Estimates for ideal, clean interfaces

MoSi-terminated Mo3Si(001) (A15 type) with a Nb(110) overlayer | estimated r2SCAN+rVV10 (remark: this method has passed no lab check, and failed one on pairs that react) | W_sep: 4.5 J/m²
Pnma FeB(001) on I4/mmm Pt2Si(112) | estimated r2SCAN+rVV10 | W_sep: 2.8 J/m²
MgB2(10-10)/Nb2AlC(10-10) | estimated r2SCAN+rVV10 | W_sep: 3.7 J/m²
F-43m GaSb(100) on I-43m Li3NbO4(100) | estimated r2SCAN+rVV10 | W_sep: 0.6 J/m²
Al(110)/Pt2B(10-10) | estimated r2SCAN+rVV10 | W_sep: 3.1 J/m²
P63/mmc Mo2GaC(0001) on Pm-3m NbIr3(111) | estimated r2SCAN+rVV10 | W_sep: 5.5 J/m²
Fm-3m Al(111) on R-3 MnTiO3(0001) | estimated r2SCAN+rVV10 (remark: this method failed a lab check: work of separation) | W_sep: 2 J/m²
P63/mmc Ti2GaN(0001) on R-3c Al6Ge5(10-11) | estimated r2SCAN+rVV10 (remark: this method failed a lab check: work of separation) | W_sep: 3.8 J/m²
Co2MnSi(111)/Hf5Si3(0001) | estimated r2SCAN+rVV10 | W_sep: 4.3 J/m²
Pd(111)/BaS3(100) | estimated r2SCAN+rVV10 (remark: this method failed a lab check: work of separation) | W_sep: 1.6 J/m²
ScRh3(110)/KErTe2(10-14) | estimated r2SCAN+rVV10 (remark: this method failed a lab check: work of separation) | W_sep: 1.8 J/m²
Pnma IrSi(010) on P63/mmc Mg(0001) | estimated r2SCAN+rVV10 | W_sep: 2.9 J/m²
Hf3AlN(001)/Co3O4(110) | estimated r2SCAN+rVV10 (remark: this method failed a lab check: work of separation) | W_sep: 5.7 J/m²
Nb4O5(201)/ZnWO4(110) | estimated r2SCAN+rVV10 (remark: this method failed a lab check: work of separation) | W_sep: 1.8 J/m²
PbTi3O7(100)/GaP(110) | estimated r2SCAN+rVV10 | W_sep: 1 J/m²
WN(10-12)/AgScSe2(10-12) | estimated r2SCAN+rVV10 (remark: this method failed a lab check: work of separation) | W_sep: 2.1 J/m²
P63/mmc V2AlC(10-10) on Pm-3m HoHg(100) | estimated r2SCAN+rVV10 | W_sep: 2.5 J/m²
TiSe(10-10)/Ir(111) | estimated r2SCAN+rVV10 | W_sep: 3.2 J/m²
NdCd(110)/Pt5Se4(001) | estimated r2SCAN+rVV10 | W_sep: 2.4 J/m²
Pb3O4(100)/cubic GeTe(110) | estimated r2SCAN+rVV10 | W_sep: 0.5 J/m²
YRh2(111)/NdPt2(111) | estimated r2SCAN+rVV10 | W_sep: 4.3 J/m²
NbPd3(001)/Cu2SiSe3(010) | estimated r2SCAN+rVV10 (remark: this method failed a lab check: work of separation) | W_sep: 2.6 J/m²
YSe(100)/TaMoN(001) | estimated r2SCAN+rVV10 | W_sep: 1.1 J/m²
TaB(001)/Y6WO12(10-11) | estimated r2SCAN+rVV10 (remark: this method failed a lab check: work of separation) | W_sep: 2.7 J/m²
Im-3m Cr(110) on Cmc21 Si2N2O(110) | estimated r2SCAN+rVV10 (remark: this method failed a lab check: work of separation) | W_sep: 2.4 J/m²
Ti(0001)/TaON(100) | estimated r2SCAN+rVV10 (remark: this method failed a lab check: work of separation) | W_sep: 3.9 J/m²
V2C(010)/TaB2(0001) | estimated r2SCAN+rVV10 | W_sep: 5.1 J/m²
Nb3Au(100)/Ca3VN3(100) | estimated r2SCAN+rVV10 (remark: this method failed a lab check: work of separation) | W_sep: 1.5 J/m²
Li2CeP2(0001)/SrMg2Sb2(0001) | estimated r2SCAN+rVV10 | W_sep: 0.6 J/m²
Pa(101)/LuMg(100) | estimated r2SCAN+rVV10 | W_sep: 3.1 J/m²
NiAl(110)/HfH2(112) | estimated r2SCAN+rVV10 | W_sep: 2.5 J/m²
NaTaO3(120) (orthorhombic perovskite type) with a Zr(0001) overlayer | estimated r2SCAN+rVV10 (remark: this method failed a lab check: a work of adhesion's change between two substrates) | W_sep: 2.3 J/m²